Estimates, from a fitted model

Columns: ML-estimated melting point [K]; ML-estimated Debye temperature [kelvin]; ML-estimated volume modulus [GPa]; ML-estimated Young modulus [GPa]; ML-estimated hardness [GPa]
GdSc2: 1575 254 49.4 70 1.0
SrIn: 1118 189 28.6 40 0.8
Sr(ReO4)2: 966 226 28.8 42 3.0
Rb8CeO6 (R-3): 1089 214 35.5 41 1.6
Al2Ni3Se2 (R-3m): 1173 297 89 100 4.1
CuFeF4: 957 351 65 68 3.3
Y2(RuO3)3: 1868 503 196 210 14
YbGe2 (Fd-3m): 1283 256 69 90 3.0
Ho6CrS12: 1739 294 83 100 4.1
LuO2: 2381 401 185 210 10
Yb2W2O9: 1945 374 133 170 8
EuI3: 841 116 17.0 22 0.78
Rb3BiCl6: 818 147 14.0 18 0.55
SmGa: 1530 275 63 100 3.1
Y2Te3 (P21/m): 1769 203 38.5 54 2.1
KCo13: 1551 395 137 160 3.4
TlSb(PSe3)2: 774 157 23.5 28 1.2
Ta3I8: 954 121 19.2 29 1.4
Rh2Pb: 1357 213 161 130 3.4
Tl2ZnGeSe4 (I-42m): 970 160 28.0 34 1.3
Ti3Cu8: 1251 357 138 150 4.1
TiCu2O4: 1539 451 110 140 6.5
Mn3Al13: 1226 541 108 170 5.7
CaCu: 847 238 35.3 37 1.1
Ni0.93Te0.02S0.98: 1351 381 109 130 2.0
Li4PdO3: 1467 559 84 130 5.1
LuBr3: 1227 136 17.7 24 0.72
Ru0.9Mn0.1S1.95: 1666 499 174 260 15
K3EuH6: 794 268 18.3 30 1.7
TaCl3O: 610 177 19.6 29 2.1
Ca3Ga2C3O12: 1454 560 107 140 6.8
Ca0.86Sr0.14F2: 1521 475 81 100 1.9